Surrogate-model predictions

With ML-estimated r2SCAN+rVV10, we obtain for CaCl2(010) grown on GaSb(110) a work of separation of 0.7 J m-2.